Output of a DFT surrogate (not simulated directly).

V5Ga3FeMo in Cmmm
functional: ML-HSE
predicted bandgap energy: 0.00 eV

TiTa2O7 in Pnma
functional: ML-HSE
predicted bandgap energy: 3.95 eV